According to ML-r²SCAN, Sc$_2$V$_3$Zn (P6$_3$/mmc, no. 194) has a plasma frequency of 2.00 eV. According to ML-r²SCAN, the (112) surface of Ta3V2Ga3Fe7Ni3 (I-4m2) has a work function of 4.24 eV.